Learned estimates of DFT results for possibly hypothetical materials (not simulated directly):

MgSn(BO$_{3}$)$_{2}$ (R-3), Be$_{B}$ defect
functional: ML-HSE06
remark: further charges may be stable
ε(0/1-) − E$_{v}$: 1.40 eV

K$_{5}$AuI$_{4}$ (potassium gold iodide) (I4/mmm)
functional: ML-r2SCAN+rVV10
electron band mass: 0.56 m₀

Mg$_{2}$SnSiP$_{4}$ (I-4), C$_{P}$ defect
functional: ML-HSE06
remark: further charges may be stable
ε(0/1-) − E$_{v}$: 0.37 eV

K(110) in contact with B-terminated MoB$_{2}$(0001)
functional: ML-r2SCAN+rVV10
remark: this method failed a lab check
interface separation energy: 1.66 J m-2

As8Se9S3 (I-4m2), As and S on each other's sites, charge: 0
functional: ML-r2SCAN+rVV10
close anti-site pair energy: 1.14 eV

crystalline PtTa in contact with a-Al$_{2}$O$_{3}$
functional: ML-r²SCAN
remark: a learned potential made the glass; this method failed a lab check
EWF: 4.49 eV

ZrGe$_{3}$Ir$_{2}$S$_{12}$ (P-1), Vac$_{Ge}$ defect
functional: ML-HSE06
remark: further charges may be stable
ε(1+/0) − E$_{v}$: 0.53 eV

ZnTi$_{5}$N$_{6}$ (zinc titanium nitride) (C2/m), (1 3 1) surface
functional: ML-r²SCAN
surface energy per unit area: 1.38 J m-2

Zn2AlSbS6 (R3)
functional: ML-r²SCAN
ion-clamped dielectric constant: 7.49

MnCo2WO8 (Cmmm)
functional: ML-r2SCAN+U
estimated E$_{gap}$: 0.45 eV

AlN(000-1)/TiNi$_{2}$Ga interface
functional: ML-r2SCAN with HSE06 band edges
remark: this method failed a lab check
electron injection barrier: 2.24 eV

MgPd4Zn2Ge (P4/mmm)
functional: ML-r²SCAN
formation enthalpy: -0.55 eV atom⁻¹

PdCu$_{2}$Ge$_{6}$ (palladium copper germanide) (I4/mmm)
functional: ML-r2SCAN+rVV10
estimated E$_{gap}$: 0.00 eV

rhombohedral CeLi$_{8}$Se$_{6}$ (R-3, rhombohedral), single Ce ↔ Se site swap, charge: 0
functional: ML-r2SCAN+rVV10
close anti-site pair energy: 6.32 eV

amorphous Si52Sc28La14Al6 oxynitride with 31% N
functional: ML-r²SCAN
remark: a learned potential made the glass
per-atom formation energy: -2.64 eV atom⁻¹

B2 PrHg(110)/cubic LaAlO$_{3}$(110) stack
functional: ML-r2SCAN+rVV10 with HSE06 band edges
remark: this method failed a lab check; 4f levels left out
electron injection barrier: 0.50 eV

TaNiOs intermetallic (Cmcm), (5 3 0) surface
functional: ML-RPBE
E$_{ads}$(O) from RPBE: -1.41 eV

SrSc$_{6}$In$_{6}$ intermetallic (Immm)
functional: ML-r²SCAN
formation enthalpy: -0.47 eV atom⁻¹

c-BN(110)/Mo$_{3}$Ge interface
functional: ML-r²SCAN
interfacial energy γ: 3.90 J m-2

face-centered cubic Ag(100)/rhombohedral RbHoS$_{2}$(10-14) stack
functional: ML-r2SCAN+rVV10 with HSE06 band edges
remark: this method failed a lab check; 4f levels left out
electron injection barrier: 0.81 eV

trimagnesium phosphate (P2$_{1}$/c)
functional: ML-r2SCAN+U and HSE06
low-frequency dielectric constant: 5.64

Sr4Ca6Lu4Be3O19 (C2), (310) surface, from the bulk band edges
functional: ML-r²SCAN
ionization potential: 4.64 eV

6H-SiC(000-1)/ScP interface
functional: ML-r2SCAN with HSE06 band edges
remark: this method failed a lab check
electron injection barrier: 1.83 eV

P-3m1 BaMg2As2(0001) on Pnma GdAlO3(110), fit 3
functional: ML-r2SCAN+rVV10 with HSE06 band edges
remark: 4f levels left out
VBM of the film relative to the substrate: 3.57 eV